Output of a DFT surrogate for possibly hypothetical materials (not first-principles results)

La2Pr2RuSeS2 (space group P21)
functional: ML-r²SCAN
modulus of hydrostatic compression: 73 GPa

Na3Tb3ReTe2Cl16 (space group Cm)
functional: ML-r2SCAN+rVV10
modulus of hydrostatic compression: 17 GPa

Zr2RhCu (space group Amm2)
functional: ML-r²SCAN
modulus of hydrostatic compression: 145 GPa

MgSc10Zn8In4Pb4 (space group P-1, triclinic)
functional: ML-r²SCAN
modulus of hydrostatic compression: 69 GPa

P3N2ClO3 (space group Ama2, orthorhombic)
functional: ML-r²SCAN
modulus of hydrostatic compression: 16 GPa

Sr3Zn3Ga8 (space group P6322, hexagonal)
functional: ML-r²SCAN
modulus of hydrostatic compression: 57 GPa

Y5Ni2Pt (space group I4/mcm, tetragonal)
functional: ML-r²SCAN
modulus of hydrostatic compression: 69 GPa

Zn2NiO4 (space group Fd-3m, cubic)
functional: ML-r2SCAN+U
modulus of hydrostatic compression: 173 GPa

CsGe5Se8 (space group C2/m)
functional: ML-r²SCAN
modulus of hydrostatic compression: 20 GPa

ErScB4 (space group Pbam)
functional: ML-r²SCAN
modulus of hydrostatic compression: 181 GPa

Pt3Cr7 (space group Im-3m, cubic)
functional: ML-r²SCAN
modulus of hydrostatic compression: 136 GPa

Sr3Zr3Ga18Sn2Pd14 (space group I-4, tetragonal)
functional: ML-r²SCAN
modulus of hydrostatic compression: 106 GPa